K6Na3Tl5Br18Cl2 (I-4) / ML-r2SCAN+rVV10 / conduction-band effective mass 1.55 m0
SrSI4 (P63/mcm) / ML-r2SCAN+rVV10 / conduction-band effective mass 0.67 m0
(10-12)-oriented Cr2GaB surface (P6_3/mmc) / ML-RPBE / E_ads of OH (RPBE) -0.98 eV
hexagonal Ru(10-10)/tetragonal SrCu2O2(100) Schottky contact / ML-r2SCAN+rVV10 with HSE06 band edges (remark: this method failed a lab check) / φ_Bn 1.64 eV
Ca5Si3 deposited on Ge(111) / ML-r²SCAN / interfacial energy γ -0.13 J/m^2
amorphous silicon aluminum magnesium boron oxide (Si0.33Al0.26Mg0.25B0.16O1.54) / ML-r2SCAN+rVV10 (remark: a learned potential made the glass) / elastic modulus 87 GPa
Y2Ni3AsP3Ir (P-43m), Ir and Y on each other's sites, charge: 0 / ML-r²SCAN / close anti-site pair energy 4.32 eV
Sc2Ti3Ge4 (P2_1/c) / ML-r²SCAN / Drude plasma frequency 2.05 eV
Be5Te3Se2 (I-4m2), lithium at the beryllium position (LiBe) / ML-DD-RSH-CAM (remark: further charges may be stable) / (0/−) defect level above the top of the valence band 0.15 eV
(211)-oriented Th3(BO3)4 surface (I-43d), from the bulk band edges / ML-r²SCAN / IP 6.80 eV
FeSn2GePRh4 (R-3) / ML-r²SCAN / Drude plasma frequency 2.23 eV
amorphous Si-Y-Ta-O (cation ratio Si:Y:Ta = 78:12:10) / an ML model of a learned potential / mass density 3.01 g/cm3